ZnCu$_{6}$Si [P-6m2, no. 187] / ML-r²SCAN / volume: 12 Å3/atom
Eu$_{4}$CrN$_{3}$Bi$_{2}$ [C2, no. 5] / ML-r²SCAN / maximum local moment m$_{max}$: 7 Bohr magnetons
GaMo$_{2}$TiN$_{2}$ [P6$_{3}$/mmc, no. 194] / ML-r²SCAN / absorptive part of the interband relative permittivity at 0.5 eV: 51
Mg$_{4}$CdBa$_{3}$F$_{16}$ [Cm, no. 8] / ML-r²SCAN / maximum energy harvesting figure of merit: 7.4 GPa
SbMoWO$_{7}$ [P2$_{1}$/m, no. 11] / ML-r2SCAN+U+rVV10 / maximum local moment m$_{max}$: 0.7 Bohr magnetons
Sn$_{3}$Ga$_{3}$Ti$_{2}$Hf [I4$_{1}$/amd, no. 141] / ML-r²SCAN / average acoustic velocity: 3.1 km/s
Cr$_{3}$Tb$_{4}$O$_{10}$ [P2$_{1}$/c, no. 14] / ML-r2SCAN+U (remark: 4f moments left out) / energy advantage of parallel spin alignment over the best alternative arrangement: -30 meV per magnetic atom
W$_{2}$TeAs$_{3}$ [P-6m2, no. 187] / ML-r2SCAN+rVV10 / negative ratio of transverse to axial strain: 0.23
CaAl$_{2}$O$_{4}$ (monocalcium aluminate) [Cmcm, no. 63], at a temperature of 300 K / ML-r²SCAN / heat-capacity-weighted relative anharmonic linewidth (% of phonon frequency): 1.7
C$_{3}$HF$_{6}$RbO$_{4}$P$_{2}$ [C2/c, no. 15] / ML-r2SCAN + SOC / spin-orbit-induced spin splitting in the conduction band: 0 meV
Ca5Zn3Si3Mo5O22 [I4/mmm] / ML-r²SCAN / electron density-of-states effective mass: 2.0 m₀
SiAsS$_{3}$ [C2/m, no. 12], neutral Si-site vacancy, Si-rich conditions / ML-r2SCAN+rVV10 / net moment change: 0.0 Bohr magnetons